These calculated values have been blurred a little, so none is exact

| Crystal | Space group | System | Functional | Remark | Transition level above valence band (-3/-4) [eV] |
|---|---|---|---|---|---|
| monoclinic HfO2 | P21/c | Mg replacing a Hf atom paired with substitutional Ti on the Hf sublattice | approximate HSE06 | Mg_Hf–Ti_Hf(-4) may not be converged | 5.8 |